Predictions of a model fitted to DFT for real and hypothetical materials (not first-principles results).

Formula	Space group	System	Functional	Remark	(+1/0) thermodynamic transition level above the valence band edge [eV]
ZnBiSN	Pca2₁	S-on-N antisite (S_{N})	ML-r2SCAN with HSE06 band edges	further charges may be stable	1.50